Estimates, from a fitted model

# ML-estimated total thermal conductivity [W/(m K)]; ML-estimated Debye temperature θ_D [kelvin]; ML-estimated volume per atom [Å^3]; ML-estimated shear modulus [GPa]
Mg₀.₄Ni₀.₆SiN₂Eu₀.₀₂O₀.₀₃ is 12.3 728 10.50 100
Cs2BaMo2O8 is 1.23 215 20.0 14
EuPtS₅Zr is 2.14 247 21.0 29
LiTbTe2 (R-3m) is 1.43 199 28.7 21
InP₀.₇₅Sb₀.₂₅ is 9.2 266 27.3 30
Al₂As₃Li₂ is 5.2 348 19.94 31
Ge3As4SeS12 is 1.44 208 24.8 11
IO₃P is 2.82 219 18.23 13
Ti₀.₆₆Hf₀.₃₄N is 43.2 634 10.36 180
H₅O₆Rb₂Sb is 0.95 294 12.20 16
MgO₆Si₂Sr is 4.24 592 11.64 67
barium magnesium orthosilicate is 2.15 429 14.16 43
Y₀.₁Al₀.₉C is 10.3 780 11.39 110
As₂CoSn is 13.0 309 18.95 55
KTb₀.₀₅La₀.₉₅Se₂ is 2.13 217 31.6 20
Mg2Ge4Se7 is 1.65 238 24.2 21